Machine-learning estimates, not calculations

Migration of the I interstitial in SnO (space group No. 129) (tetragonal, 1- charge state) was studied in ML-predicted DFT-r2SCAN, where its migration barrier equals 0.32 eV.

Within surrogate DFT-HSE06, migration of the W interstitial in Si (neutral charge state) is found to have a migration barrier of 1.86 eV.

Migration of the Zn interstitial in Al₂O₃ (space group No. 167) (corundum, neutral charge state) was studied in ML-predicted DFT-r2SCAN, where its migration barrier equals 1.44 eV.

Within ML-predicted DFT-r2SCAN, the C–vacancy pair moving on the O sublattice in Sc₂O₃ (space group No. 206) (bixbyite, neutral charge state) is found to have a migration barrier of 2.06 eV.

Within surrogate DFT-HSE06, N migration by the vacancy mechanism in GeO2 (space group P42/mnm) (rutile, on O's site, paired with a vacancy of O, charge -1) is found to have a migration barrier of 3.83 eV.

Within ML-predicted DFT-r2SCAN, the O–vacancy pair moving on the Si sublattice in TiSi₂ (space group No. 70) (C54) is found to have a migration barrier of 1.02 eV.

Migration of the Mn interstitial in ZrO₂ (space group No. 137) (tetragonal, 2+ charge state) was studied in estimated DFT-r2SCAN, where its migration barrier equals 1.77 eV.

The Sn–vacancy pair moving on the C sublattice in SiC (space group No. 216) (3C, 2+ charge state) was studied in ML-DFT-r2SCAN, where its migration barrier equals 6.51 eV.

The C–vacancy pair moving on the O sublattice in ZrSiO₄ (space group No. 141) (zircon-type, 2+ charge state) was studied in surrogate DFT-HSE06, where its migration barrier equals 2.3 eV.

Migration of the W interstitial in InP (neutral charge state) was studied in surrogate DFT-r2SCAN, where its migration barrier equals 1.16 eV.

Migration of the Nb interstitial in ordered In₀.₅Ga₀.₅As (space group No. 115) (ordered zinc-blende, 2+ charge state) was studied in surrogate DFT-r2SCAN, where its migration barrier equals 1.21 eV.

Within estimated DFT-r2SCAN, Be migration by the interstitial mechanism in C (space group Fd-3m) (diamond-cubic, charge 0) is found to have a migration barrier of 1.74 eV.